Estimated by a model fitted to DFT

crystal; functional; remark; ideal work of separation [J m⁻²]
Nb(100) on top of Co2FeSi(111); ML-r2SCAN+rVV10; -; 5
I41/a SrMoO4(101) on Fm-3m LiBr(100); ML-r2SCAN+rVV10; -; 0.4
hexagonal Co(0001) on top of cubic C(111); ML-r2SCAN+rVV10; this method failed a lab check: work of separation; 5.5
HoMg(100) on top of LiF(100); ML-r2SCAN+rVV10; this method failed a lab check: work of separation; 0.5
Pt(001) in contact with W5Si3-type Mo5Si3(101); ML-r2SCAN+rVV10; this method has passed no lab check, and failed one on pairs that react; 4.7
P-3m1 TiTe2(0001) on Pm-3n Mo3Si(110); ML-r2SCAN+rVV10; -; 2
I4/mmm In(110) on Pm-3m YZn(111); ML-r2SCAN+rVV10; -; 2.2
YPt2(111) on top of AlTi4N3(0001); ML-r2SCAN+rVV10; -; 4.8
Pm-3m PrMg(100) on I-42m Cu2ZnSiTe4(001); ML-r2SCAN+rVV10; this method failed a lab check: work of separation; 2.2
RuAl(100) on top of Nb21S8(110); ML-r2SCAN+rVV10; -; 5.6
TbNiSb(110) on top of AcOBr(001); ML-r2SCAN+rVV10; -; 0.5
Tl(0001) in contact with HfO2(101) (tetragonal zirconia type); ML-r2SCAN+rVV10; this method failed a lab check: a work of adhesion's change between two substrates; 0.5
Ag(001) in contact with anti-CdI2-type Ta2C(01−11); ML-r2SCAN+rVV10; this method has passed no lab check, and failed one on pairs that react; 2.6
YAg(111) on top of Cd(0001); ML-r2SCAN+rVV10; -; 2
P6/mmm SrAg5(0001) on Pnnm Ti2Se(010); ML-r2SCAN+rVV10; -; 1.9
NiAl(110) in contact with wurtzite-type ZnO(11−20); ML-r2SCAN+rVV10; this method failed a lab check: a work of adhesion's change between two substrates; 1.5